Estimates for ideal, clean interfaces

formula  method  remark  result
Pm-3m RuAl(111) on I-42d CuGaTe2(110)  ML-estimated r²SCAN+rVV10  this method failed a lab check: work of separation  separation work 2.58 J/m2
R-3 La4Ti3O12(0001) on Pmc21 AlInN2(010) [wurtzite (10-10)]  ML-estimated r²SCAN+rVV10  -  separation work 1.3 J/m2
CoF2 (101) with an Al (111) overlayer  ML-estimated r²SCAN+rVV10  this method failed a lab check: work of separation  separation work 1.14 J/m2
film of Ca (001) on rhombohedral perovskite-structured LaAlO3 (10−14)  ML-estimated r²SCAN+rVV10  this method failed a lab check: a work of adhesion's change between two substrates  ideal work of separation (W_sep) 1.19 J/m2
NiF2 (110) with a NbP (103) overlayer  ML-estimated r²SCAN+rVV10  this method failed a lab check: work of separation  separation work 0.68 J/m2
NdTe (100) with a NbIr (110) overlayer  ML-estimated r²SCAN+rVV10  -  separation work 2.39 J/m2
film of Ti (0001) on TaN-terminated TaN (10−11) (tungsten carbide type)  ML-estimated r²SCAN+rVV10  this method has passed no lab check, and failed one on pairs that react  ideal work of separation (W_sep) 4.89 J/m2
Pt5Se4 (001) with a ScB2 (10-11) overlayer  ML-estimated r²SCAN+rVV10  -  separation work 2.02 J/m2
Au2O3 (110) with a PbF2 (110) overlayer  ML-estimated r²SCAN+rVV10  -  separation work 0.82 J/m2
Ti2Se (110) with a 1T'-MoTe2 (001) overlayer  ML-estimated r²SCAN+rVV10  -  separation work 1.91 J/m2
LuTaO4 (11-1) with a TiC (100) overlayer  ML-estimated r²SCAN+rVV10  this method failed a lab check: work of separation  separation work 1.07 J/m2
P4/mmm MnPt(101) on Fm-3m Co(111)  ML-estimated r²SCAN+rVV10  -  separation work 4.05 J/m2
P4/mmm TaRu(110) on I41/amd Sn(100)  ML-estimated r²SCAN+rVV10  -  separation work 2.85 J/m2
ScNbO4 (010) with a Ta2Se3 (10-1) overlayer  ML-estimated r²SCAN+rVV10  this method failed a lab check: work of separation  separation work 0.34 J/m2
Fm-3m LiF(100) on R-3m NaInS2(10-14)  ML-estimated r²SCAN+rVV10  -  separation work 0.32 J/m2
SeO2 (100) with a ZnSe (100) overlayer  ML-estimated r²SCAN+rVV10  -  separation work 0.43 J/m2